| crystal | symmetry | functional | result |
|---|---|---|---|
| Y2Cu3AuAl4 | P-4m2 | ML-r2SCAN | interband part of Im ε(ω) at a photon energy of 1.25 eV 19 |
| Ni2Rh4Cu3 | C2/m | ML-r2SCAN | interband part of Im ε(ω) at a photon energy of 1.25 eV 54 |
| orthorhombic GeV₂O₅ | Cmmm | ML-r2SCAN+U+rVV10 | magnetization 0.00 T |
| monoclinic C₅H₄ClNO₃S | P2₁/c | ML-r2SCAN | mean LO phonon frequency ω_LO 45 meV |